Output of a DFT surrogate for possibly hypothetical materials (not calculations).

With ML-HSE06 on a learned potential's paths, we obtain for As migration by the vacancy mechanism in As2Se2S [R-3m] (charge: 3, path: the easiest) a migration barrier of 0.76 eV. Calculations on Ce migration by the vacancy mechanism in CeGeO4 [I41/amd] (charge: 2, path: the easiest) with ML-r2SCAN on a learned potential's paths yield a migration barrier of 2.66 eV. With ML-r2SCAN on a learned potential's paths, we obtain for Ge_{i} migration in Ca5GeP2 [I-4m2] (ion charge: 2, path: the easiest) a migration barrier of 0.71 eV. Calculations on V_{N} migration in YMnSiN [P4/nmm] (path: the easiest) with ML-r2SCAN on a learned potential's paths yield a migration barrier of 2.13 eV. With ML-HSE06 on a learned potential's paths, we obtain for O migration by the vacancy mechanism in Gd2Si9SeO18 [P-3m1] (charge: -2, path: the easiest) a migration barrier of 1.13 eV. With ML-r2SCAN on a learned potential's paths, we obtain for V_{C} migration in niobium chromium carbide NbCrC2 [R-3m] (path: the easiest) a migration barrier of 2.60 eV. Calculations on V_{Zr} migration in zirconium rhodium phosphide ZrRhP [P-62m] (path: the easiest) with ML-r2SCAN on a learned potential's paths yield a migration barrier of 3.25 eV. With ML-r2SCAN on a learned potential's paths, we obtain for V_{Cs} migration in CsCaSb3O9 [P-6c2] (ion charge: 1, path: the easiest) a migration barrier of 1.24 eV.